| formula | symmetry | system | theory | vacuum work function [eV] |
|---|---|---|---|---|
| orthorhombic tantalum molybdenum oxide (TaMoO) | Immm, No. 71 | (130) face | ML-r²SCAN | 3.88 |
| hexagonal Hf₄InSiC₂ | P6₃, No. 173 | (11-20) face | ML-r²SCAN | 3.41 |
| cubic C₂As | Fm-3m, No. 225 | (110) face | ML-r²SCAN | 4.68 |
| Sn3Zn | Pm-3m | (110) surface | ML-GGA-PBEsol | 4.23 |